Values estimated by a neural network for known or invented materials.

crystal; theory; remark; n-type barrier height [eV]
ZrC(100) contact on GaGeTe(0001); ML-r2SCAN+rVV10 with HSE06 band edges; this method failed a lab check; 0.21